ML estimates (not first-principles results):

[ML-DFT-r2SCAN] triclinic Ni3PdIr [P-1]: magnetisation = 0.647 T